Neural-network predictions.

We ran ML-r2SCAN with HSE06 band edges on ReB2 deposited on ZnO(10-10) (remark: this method failed a lab check) and found that its electron barrier height is -0.24 eV.
We ran ML-r2SCAN with HSE06 band edges on LaRu2 on H-terminated diamond(001) (remark: this method failed a lab check) and found that its electron barrier height is 3.09 eV.